Machine-learning estimates for real and hypothetical materials

With ML-r2SCAN with HSE06 band edges, we obtain for the 3C-SiC(001)/NbAu2 interface (remark: this method failed a lab check) an electron barrier of 0.45 eV. With ML-r2SCAN with HSE06 band edges, we obtain for TiCr2 on AlP(001) (remark: this method failed a lab check) an electron barrier of 0.60 eV. With ML-r2SCAN with HSE06 band edges, we obtain for the GaN(10-10)/TiGe2 interface (remark: this method failed a lab check) an electron barrier of 0.55 eV. Calculations on HfNi2Si2 on CdS(10-10) with ML-r2SCAN with HSE06 band edges (remark: this method failed a lab check) yield an electron barrier of 0.19 eV. Calculations on the β-Ga2O3(001)/LaH2 interface with ML-r2SCAN with HSE06 band edges (remark: this method failed a lab check) yield an electron barrier of -0.12 eV. With ML-r2SCAN with HSE06 band edges, we obtain for the ZnO(10-10)/NbB interface (remark: this method failed a lab check) an electron barrier of 0.01 eV. With ML-r2SCAN with HSE06 band edges, we obtain for the AlN(0001)/NiAs interface (remark: this method failed a lab check) an electron barrier of 2.15 eV. Calculations on the AlGaN2(0001)/Ta3Au interface with ML-r2SCAN with HSE06 band edges (remark: this method failed a lab check) yield an electron barrier of 0.90 eV. Calculations on the 3C-SiC(001)/Y interface with ML-r2SCAN with HSE06 band edges (remark: this method failed a lab check) yield an electron barrier of 0.42 eV. Calculations on Ca on β-Ga2O3(-201) with ML-r2SCAN with HSE06 band edges (remark: this method failed a lab check) yield an electron barrier of -0.29 eV. Calculations on the Ge(110)/CuGa2 interface with ML-r2SCAN with HSE06 band edges (remark: this method failed a lab check) yield an electron barrier of 0.67 eV. Calculations on ScB2 on Ge(111) with ML-r2SCAN with HSE06 band edges (remark: this method failed a lab check) yield an electron barrier of 0.47 eV. Calculations on Nb5Si3 on 4H-SiC(000-1) with ML-r2SCAN with HSE06 band edges (remark: this method failed a lab check) yield an electron barrier of 1.45 eV. With ML-r2SCAN with HSE06 band edges, we obtain for the InGaP2(110)/Hf2Si interface (remark: this method failed a lab check) an electron barrier of 0.75 eV. With ML-r2SCAN with HSE06 band edges, we obtain for TiCr2 on diamond(001) (remark: this method failed a lab check) an electron barrier of 3.84 eV. With ML-r2SCAN with HSE06 band edges, we obtain for the GaN(0001)/Eu interface (remark: this method failed a lab check) an electron barrier of 0.47 eV.